Estimates for ideal, clean interfaces

| crystal | functional | W$_{sep}$ [J m⁻²] |
|---|---|---|
| PbBr$_{2}$(001)/Al$_{2}$Ge$_{2}$O$_{7}$(100) junction | ML-r²SCAN+rVV10 | 0.4 |